Q: What does ML-r2SCAN meta-GGA give for Mg and Ge on each other's sites in monoclinic MgGe₂O₅ (C2/c) (charge: 0)?
A: The close anti-site pair energy is 1.4 eV.